These calculated values have been blurred a little, so none is exact.

Next is the C_N–C_N pair in boron nitride (F-43m), where approximate r²SCAN puts the transition level above valence band (0/-1) at about 0.99 eV.
Approximate HSE predicts the transition level above valence band (-1/-2) for the Hf_Al–O_N pair in wurtzite aluminum nitride to be about 5.01 eV.
The approximate r²SCAN prediction for the transition level above valence band (0/-1) of Lu on Hf's site next to Sn on Hf's site in monoclinic HfO2 (P21/c) is -0.37 eV.
We consider Ca on Zr's site next to a vacancy of O in monoclinic ZrO2 (P21/c), for which the approximate PBE0 transition level above valence band (0/-1) is 4.67 eV.
The predicted transition level above valence band (+3/+2) for the B_Al–N_i pair in w-aluminum nitride, using approximate HSE, is about 0.65 eV.
For the N_O–V_O pair in β-gallium(III) oxide, the approximate PBE0 transition level above valence band (+1/-1) is 4.0 eV.
The value we adopt for the approximate HSE transition level above valence band (+1/0) of C on O's site next to La on Zr's site in HfZrO4 (Pc, an ordered alloy) is about 3.67 eV.
At the approximate HSE level, the transition level above valence band (+5/+4) for the N_O defect in m-hafnia (remark: N_O(+5) may not be converged) is about 0.71 eV.
